Estimates from a network trained on simulations for possibly hypothetical materials (not first-principles results):

When YHf₃O₈ (P1̄, No. 2) is calculated with ML-r2SCAN, the Debye temperature of the mean phonon frequency is 675 K.
When CaLa₄ZrPt₂Se₆ (P4/mmm, No. 123) is calculated with ML-r2SCAN+rVV10, the sunlight absorbed by an opaque piece is 62.8 %.